# Properties predicted by machine learning for materials that may not exist

LaNiPtSb₂ in P4/nmm; ML-DFT-r2SCAN; density of states at the Fermi energy: 0.336 per eV per atom